Output of a DFT surrogate for known or invented materials (not calculations)

When the single-layer ZrS2/Au (110) interface is calculated with ML-r2SCAN+rVV10, the work per unit area to rigidly separate the interface is 0.82 J/m^2.
When PdNa2S3 (Pna21) is calculated with ML-r2SCAN+rVV10, the effective mass of electrons is 1.01 m₀.
We ran ML-r2SCAN with HSE06's shift on melt-quenched amorphous aluminum tantalum zirconium lanthanum oxynitride (Al0.39Ta0.27Zr0.26La0.08O1.707N0.129) (remark: a learned potential made the glass; this method failed a lab check) and found that its estimated Tauc-plot optical bandgap is 4.42 eV.
When BaP2F12 in bilayer form is calculated with ML-r2SCAN+rVV10 (remark: this method failed a lab check), the work of separation is 0.201 J/m^2.
When Zr3NbCo4 (Pmmm) is calculated with ML-DFT-r2SCAN, the bulk modulus B is 149 GPa.
When Al/Nb site exchange in AlNbO4 (aluminium niobate) (P2/c) (charge: 0) is calculated with ML-DFT-r2SCAN, the energy required to interchange two atoms on nearby lattice sites is 1.02 eV.
When melt-quenched amorphous lanthanum yttrium zirconium oxynitride (La0.44Y0.31Zr0.25O1.349N0.184) is calculated with ML-r2SCAN+rVV10 (remark: a learned potential made the glass), the ΔE_f is -3.46 eV per atom.
When Sc8PN3 (Fm-3m) is calculated with ML-DFT-r2SCAN, the mean linear CTE at room temperature is 8.1 ppm/°C.
When the (110) surface plane of BaSbO2Cl (Cmcm) (from the bulk band edges) is calculated with ML-DFT-r2SCAN, the ionization energy is 4.55 eV.
We ran ML-r2SCAN+rVV10 on the single-layer α-In2Se3 (octahedral In down)/Hf (0001) interface and found that its work per unit area to rigidly separate the interface is 6.13 J/m^2.
When BiVO4 (010) [C2/c] with a LiCoO2 (10-14) [R-3m] overlayer is calculated with ML-r2SCAN+rVV10 with HSE06 band edges, the hole barrier from LiCoO2 into BiVO4 is 0.65 eV.
When a film of TaSe3 (001) [P21/m] on NaBr (100) [Fm-3m] is calculated with ML-r2SCAN+rVV10 with HSE06 band edges (remark: this method failed a lab check), the electron Schottky barrier is 3.82 eV.